Surrogate-model predictions

When P63mc CdBr2(0001) on P2/c YTaO4(010) is calculated with surrogate r2SCAN+rVV10, the work of separation is 0.27 J m⁻².
We ran surrogate r2SCAN+rVV10 on the hexagonal La(0001)/tetragonal Nb3B2(110) interface and found that its work of separation is 3.25 J m⁻².
When Ti(0001) on MgSiN2(100) (β-NaFeO2 structure) is calculated with surrogate r2SCAN+rVV10 (remark: this method failed its lab check), the work of separation is 3.04 J m⁻².
We ran surrogate r2SCAN+rVV10 on the rhombohedral HgIn(10-14)/α-Co2Si(101) interface and found that its work of separation is 2.35 J m⁻².
We ran surrogate r2SCAN+rVV10 on the hexagonal BaAg5(0001)/palmierite-type Ba3V2O8(0001) interface (remark: this method failed a lab check: work of separation) and found that its work of separation is 0.96 J m⁻².
We ran surrogate r2SCAN+rVV10 on the face-centered cubic Pt(100)/γ-Ni(100) interface and found that its work of separation is 4.86 J m⁻².
We ran surrogate r2SCAN+rVV10 on the hexagonal ZrB2(10-11)/ilmenite-type CaSnO3(0001) interface (remark: this method failed a lab check: work of separation) and found that its work of separation is 0.76 J m⁻².
We ran surrogate r2SCAN+rVV10 on Ce(001) bonded to rock salt-type HfC(001) (remark: this method has passed no lab check, and failed one on pairs that react) and found that its work of separation is 2.58 J m⁻².
When the hexagonal Sc5Ge3(10-10)/cubic VFeSb(110) interface is calculated with surrogate r2SCAN+rVV10 (remark: this method failed a lab check: work of separation), the work of separation is 3.04 J m⁻².
When the hexagonal CaIn2P2(10-10)/cubic PbS(110) interface is calculated with surrogate r2SCAN+rVV10, the work of separation is 0.56 J m⁻².
We ran surrogate r2SCAN+rVV10 on Pnma Pd3B(010) on Pm-3m MgAg(110) and found that its work of separation is 2.89 J m⁻².
When the tetragonal Zr2Si(101)/tetragonal FeNi(001) interface is calculated with surrogate r2SCAN+rVV10, the work of separation is 3.4 J m⁻².